Output of a DFT surrogate for materials that may not exist

Formula; Symmetry; Method; Remark; Result
NdGeTe2(021) surface; No. 26; ML-r2SCAN+rVV10; -; γ_surf 0.58 J m-2
P-3m1 La2O3(01-11) on P-6m2 GaSe(0001); -; ML-r2SCAN+rVV10; this method failed a lab check; separation work 0.36 J m-2
Ru2PdPt8; C2/m; ML-r²SCAN; -; bulk elastic modulus 269 GPa
Mg0.83Al0.17O1.08 glass; -; ML-r²SCAN; a learned potential made the glass; static dielectric constant 9.7
BC3S4; No. 186; ML-r2SCAN+rVV10; -; m_h 1.80 m_0
hexagonal Na3Sb(0001)/hexagonal WS2(0001) stack; -; ML-r2SCAN+rVV10; this method failed a lab check; separation work 0.37 J m-2
CdNiP2O7; No. 5; ML-r2SCAN+U; -; formation energy -2.16 eV atom⁻¹
Cr2Ga8SiTe17; No. 162; ML-HSE; -; predicted E_gap 0.46 eV
Te0.54In0.38Si0.08 glass; -; ML-r2SCAN+rVV10; a learned potential made the glass; formation energy per atom (E_form) -0.23 eV atom⁻¹
amorphous Mg58Te30P12 oxide; -; ML-r²SCAN; a learned potential made the glass; formation energy per atom (ΔE_f) -2.41 eV atom⁻¹
6H-SiC(000-1) contacted by ZrMo2; -; ML-r2SCAN with HSE06 band edges; this method failed a lab check; electron injection barrier 1.44 eV
Na8CeY5Ti2Te16; Cmme; ML-r2SCAN+rVV10; -; bulk elastic modulus 35.7 GPa
SrSnWO6; P-31c; ML-r²SCAN; without LO-TO splitting; highest optical phonon frequency at Γ 762 cm⁻¹
ZnP4O11 (zinc ultraphosphate); No. 2; ML-r2SCAN+rVV10; -; bulk elastic modulus 42.5 GPa
CaAsSe2Br; P21/m; ML-r²SCAN; -; predicted E_gap 1.03 eV
Zr in Ta at 800 K; -; ML-r²SCAN; -; grain-boundary segregation free energy ΔG_seg -0.52 eV